# Neural-network predictions for known or invented materials (not simulated directly)

With ML-r2SCAN, we obtain for Ti$_{4}$ZrHf (F222, orthorhombic) an elastic stiffness constant C$_{66}$ of 48.2 GPa.
With ML-r2SCAN, we obtain for Ta2Nb3Mo2 (C2/m) a luminous transmittance of a 10 nm thick film of 18.2 %.